# A fitted model's guesses for possibly hypothetical materials (not calculations)

ML-r²SCAN+rVV10 with HSE06 band edges run on hexagonal BN(0001) on a cubic PbTe(110) substrate finished: valence band step from PbTe to BN = -2.04 eV
ML-r²SCAN+rVV10 with HSE06 band edges run on trigonal Mg4Ta2O9(0001) on a pyrochlore-type La2Zr2O7(110) substrate finished: valence band step from La2Zr2O7 to Mg4Ta2O9 = -0.06 eV
ML-r²SCAN+rVV10 with HSE06 band edges run on tetragonal InGaSb2(112) [zincblende (110)] on a cubic CeO2(110) substrate finished: valence band step from CeO2 to InGaSb2 = 2.76 eV
ML-r²SCAN+rVV10 with HSE06 band edges run on hexagonal MnTe(11-20) on a monoclinic TaON(100) substrate, lattice match 2 finished: valence band step from TaON to MnTe = 2.63 eV
ML-r²SCAN+rVV10 with HSE06 band edges run on tetragonal MgF2(110) on a cubic Ge(111) substrate finished: valence band step from Ge to MgF2 = -6.63 eV
ML-r²SCAN+rVV10 with HSE06 band edges run on cubic CuI(111)A on a rhombohedral KErTe2(0001) substrate, lattice match 2 (remark: 4f levels left out) finished: valence band step from KErTe2 to CuI = -1.94 eV
ML-r²SCAN+rVV10 with HSE06 band edges run on cubic KBr(100) on a tetragonal SnO2(100) substrate finished: valence band step from SnO2 to KBr = 1.01 eV
ML-r²SCAN+rVV10 with HSE06 band edges run on cubic La2Hf2O7(110) on an orthorhombic BaNb2O6(010) substrate finished: valence band step from BaNb2O6 to La2Hf2O7 = 0.39 eV